Properties predicted by machine learning

When Fm-3m Pt(111) on Pm-3m ThRh3(110) is calculated with ML-r2SCAN+rVV10 (remark: this method failed a lab check), the ideal work of separation is 4.6 J m-2.
We ran ML-HSE06 hybrid DFT on Ge$_{2}$OsTe$_{2}$ (space group P2$_{1}$/c) and found that its predicted electronic band gap is 0.8 eV.
We ran ML-r2SCAN+rVV10 with HSE06 band edges on LaCu$_{2}$(10$\bar{1}$0)/LiF(100) (remark: this method failed a lab check) and found that its n-type Schottky barrier height is 5.1 eV.
We ran ML-r2SCAN+D3 on amorphous Si46As12S42 (remark: a learned potential made the glass) and found that its form. energy is -0.3 eV per atom.
We ran ML-r2SCAN meta-GGA on glassy Si$_{45}$As$_{45}$Se$_{10}$ (remark: a learned potential made the glass) and found that its zero-frequency dielectric constant is 12.
When Hf$_{5}$Si$_{3}$ on top of AlGaN$_{2}$(10$\bar{1}$0) is calculated with ML-r2SCAN meta-GGA, the interfacial energy γ is 0.7 J m-2.
When Na at infinite dilution in gold (Au) (space group Fm$\bar{3}$m) is calculated with ML-r2SCAN meta-GGA, the dissolution energy from the elemental solute is -0.9 eV.
We ran ML-PBE0 on CrY2O4 (space group Pnma) (remark: without LO-TO splitting) and found that its top zone-centre optical mode is 686 cm⁻¹.
We ran ML-r2SCAN+rVV10 on CuAgTe₆MoPt (space group Pmma) and found that its plasma energy is 1.8 eV.
When Nb3As2 (space group C2/m) is calculated with ML-r2SCAN meta-GGA (remark: without LO-TO splitting), the top zone-centre optical mode is 294 cm⁻¹.
When Cu3NiV4O14 (space group P1) is calculated with ML-r2SCAN+U, with HSE06's ε∞, the static ε$_{r}$ is 10.
We ran ML-r2SCAN+rVV10 on CuOF$_{2}$ (space group C2/m) and found that its hole effective mass m$_{h}$* is 13 m_e.
We ran ML-r2SCAN with HSE06 band edges on N$_{\mathrm{O}}$ in scandium oxide (Sc$_{2}$O$_{3}$) (space group P$\bar{3}$m1) (remark: further charges may be stable) and found that its ε(0/-) − E$_{v}$ is 1.8 eV.
We ran ML-r2SCAN meta-GGA on Cr$_{3}$Si on top of CdS(10$\bar{1}$0) and found that its interfacial energy γ is 1.8 J m-2.
When Au$_{5}$Sn on top of N-terminated diamond(100) is calculated with ML-r2SCAN with HSE06 band edges (remark: this method failed a lab check), the n-type Schottky barrier height is 3.3 eV.
We ran ML-r2SCAN meta-GGA on V$_{\mathrm{Co}}^{0}$ in Mn$_{4}$Co$_{6}$Bi$_{7}$Sb (space group R3m) (cobalt chemical potential at its upper limit) and found that its formation energy E$_{f}$ is -0.3 eV.
When an amorphous SiO$_{2}$/HfO$_{2}$ stack with an oxide layer whose cations are 75% tantalum and 25% phosphorus is calculated with ML-r2SCAN meta-GGA (remark: a learned potential made the glass; this method failed a lab check; the HfO2 is largely crystalline), the ΔVt is -0.31 V.
We ran ML-r2SCAN meta-GGA on a Hf$_{3}$Sr gate electrode on amorphous SiO$_{2}$ (remark: a learned potential made the glass) and found that its unrelaxed W$_{sep}$ is 2.6 J m-2.
We ran ML-r2SCAN with hybrid band edges on amorphous Er0.7Hf0.3O1.65 on 4H-SiC (remark: a learned potential made the glass; this method failed a lab check; 4f levels left out) and found that its conduction-edge offset (Er$_{0.7}$Hf$_{0.3}$O$_{1.65}$ minus 4H-SiC) is 0.2 eV.
We ran ML-HSE06 hybrid DFT on Fr$_{2}$RaZn$_{3}$F$_{12}$ (space group R$\bar{3}$m) and found that its predicted electronic band gap is 0.0 eV.
We ran ML-r2SCAN+rVV10 on glassy P$_{2}$O$_{5}$–WO$_{3}$–Nb$_{2}$O$_{5}$ (29.3 mol% P$_{2}$O$_{5}$, 57.1 mol% WO$_{3}$, 13.6 mol% Nb$_{2}$O$_{5}$) (remark: a learned potential made the glass) and found that its elastic modulus is 42 GPa.
We ran ML-r2SCAN meta-GGA on Cd$_{3}$Rh$_{4}$Al$_{12}$ (space group P6$_{3}$/mmc) and found that its plasma energy is 2.8 eV.
We ran ML-r2SCAN meta-GGA on KC$_{2}$O$_{3}$N$_{2}$H$_{3}$ (space group P2$_{1}$/m) and found that its average electron effective mass is 4 m_e.
We ran ML-r2SCAN meta-GGA on TiAuAl (space group F$\bar{4}$3m) (temperature: 300) and found that its direction-averaged phonon thermal conductivity of the isotopically pure crystal at 300 K from the Boltzmann transport equation with r2SCAN is 30 W/m·K.
We ran ML-r2SCAN meta-GGA on a (10$\bar{1}$4) slab of potassium hexafluoroiridate(V) (KIrF$_{6}$) (space group R$\bar{3}$) (from the bulk band edges) and found that its ionization energy is 7.5 eV.
We ran ML-r2SCAN+rVV10 on a La$_{2}$SBr$_{2}$(0001) slab (space group R$\bar{3}$m) and found that its WF is 4.0 eV.
We ran ML-r2SCAN meta-GGA on a Mg$_{7}$HgZn$_{8}$Si$_{16}$As$_{32}$(103) slab (space group I$\bar{4}$) and found that its ionization energy is 5.2 eV.
We ran ML-r2SCAN meta-GGA on Ba3Ta on amorphous Al2O3 with 7 O/nm² between them (remark: a learned potential made the glass) and found that its unrelaxed W$_{sep}$ is 2.2 J m-2.
When strontium gallate (SrGa$_{2}$O$_{4}$) (space group P2$_{1}$) is calculated with ML-r2SCAN meta-GGA, the direction-averaged phonon thermal conductivity of the isotopically pure crystal at 300 K from the Boltzmann transport equation with r2SCAN is 2.0 W/m·K.
When Nb$_{5}$Rh$_{6}$Pd (space group I4$_{1}$md) is calculated with ML-r2SCAN meta-GGA, the enthalpy of formation is -0.5 eV per atom.
When FeRhSn (space group P$\bar{4}$) is calculated with ML-r2SCAN meta-GGA, the bulk modulus B is 141 GPa.
When a ZrV$_{2}$Sn$_{4}$(101) slab (space group I4/mmm) is calculated with ML-BEEF-vdW, on RPBE's structures, the BEEF-vdW nitrogen adsorption energy E$_{ads}$ is -1.0 eV.